ML-r²SCAN+U predicts that CrGa2O8Pa [Cmmm] has a transverse sound speed of 3.61 km/s.